Na<sub>16</sub>In<sub>4</sub>GeTe<sub>12</sub> in I23
functional: ML-HSE06+D3
estimated band gap: 1.81 eV

vanadium pentoxide (V<sub>2</sub>O<sub>5</sub>) in P2<sub>1</sub>/m, Hf incorporated on the vanadium sublattice
functional: an ML model of the study of a defect (r²SCAN+rVV10, against HSE06's band edges)
remark: further charges may be stable
defect's formation energy in mid-gap, under the growth that favours it: 1.93 eV

amorphous Ga54Se25S13Te8
functional: ML-r²SCAN+rVV10
remark: a learned potential made the glass
formation energy: -0.47 eV/atom

interface of Ga<sub>0.75</sub>In<sub>0.25</sub>As with Ga<sub>0.375</sub>In<sub>0.625</sub>P, pseudomorphic on GaAs(001)
functional: ML-HSE06 with spin–orbit coupling
remark: this method failed a lab check
electron barrier from the first layer into the second: 0.28 eV

CoAgZnN<sub>2</sub> in I-4m2
functional: ML-r²SCAN
bulk modulus: 130 GPa

MgHgSi2P4 in I-4, As on Si's site, in the growth that favours it most
functional: ML-r²SCAN with HSE06 band edges
remark: further charges may be stable
formation energy with Fermi level in mid gap: 1.17 eV

CuRe<sub>2</sub>Os<sub>2</sub>B<sub>3</sub>C<sub>2</sub> in P6<sub>3</sub>/mmc, (10-12) face
functional: ML-r²SCAN
surface energy: 3.09 J/m²

Ca4H2CN2 in P-6m2
functional: ML-HSE
estimated band gap: 1.35 eV

Ba3Li8Zn2N6 in P3121
functional: ML-HSE
estimated band gap: 1.94 eV

Sn<sub>0.2</sub>Si<sub>0.8</sub>O<sub>2</sub> on InAlAs<sub>2</sub>
functional: ML-r²SCAN with hybrid band edges
remark: a learned potential made the glass; this method failed a lab check
electron barrier: 1.52 eV

TaV<sub>2</sub>Ru<sub>5</sub>B<sub>2</sub> in P4/mbm
functional: ML-r²SCAN
estimated band gap: 0.00 eV

Ru2OS3 in R-3, temperature: 300
functional: ML-r²SCAN+rVV10
mean lattice thermal conductivity with one isotope of each element at 300 K by the Boltzmann equation in r2SCAN: 23.9 W/(m K)

Rb<sub>6</sub>In<sub>2</sub>NHS<sub>5</sub> in P1
functional: ML-r²SCAN+rVV10
estimated band gap: 2.40 eV

Ge (110) contacted by LaC<sub>2</sub>
functional: ML-r²SCAN with HSE06 band edges
remark: this method failed a lab check
electron barrier: 0.52 eV

Ca<sub>2</sub>SbScO<sub>6</sub> in C2/m, (111) face, from the bulk band edges
functional: ML-r²SCAN+U
ionization energy: 6.79 eV

ZnRe<sub>5</sub>Nd<sub>2</sub> in Amm2
functional: ML-r²SCAN
bulk modulus: 176 GPa